Estimates, from a fitted model

Columns: ML-estimated C11 [GPa]; ML-estimated highest optical phonon frequency [cm⁻¹]
CsZnF3 is 81, 415
Cs₃Na₃Cl₄O₁₃ is 37.2, 973
Rh0.08V0.92 is 261, 306
DyRh₄Au is 261, 262
Cs₃SmBr₆ is 26.8, 169
Y0.96Nb0.04 is 74, 160
Ag₀.₉₉Au₀.₀₁ is 126, 171
platinum(II) fluoride is 133, 466
CrHf is 183, 213
HTaO₃ is 328, 1966
Cu₂NiP is 221, 365
Au0.2Cu0.8 is 188, 228
Pm3̄m BaH₃Ag is 79, 1100
Se₀.₆S₀.₄ is 15.1, 365
La₀.₉₈Ce₀.₀₂ is 40.5, 128
Rb3CuI5 is 20.0, 146
Ga0.8Ni0.2 is 152, 278
ZnGa₄O₇ is 206, 773
zinc dihydride is 38.5, 1785
CeFe4Bi12 is 97, 181
K0.9Cs0.1 is 4.19, 139
Y₂MnGa is 101, 211
P4₂/mnm Ti₀.₇₅Sn₀.₂₅O₂ is 285, 824
Y₀.₉₈Nb₀.₀₂ is 75, 155
Fe₀.₁₅Ni₀.₈₅ is 248, 303
Nd₂MnO₅ is 222, 678
RbBiF4 is 76, 416
Cu₁.₅₈Ni₀.₄₂O is 144, 586
V₀.₁Ti₀.₉ is 149, 273
calcium disulphide is 97, 480
Nb₈.₇₆Fe₄.₂₄ is 302, 293
KICl₃ is 16.4, 299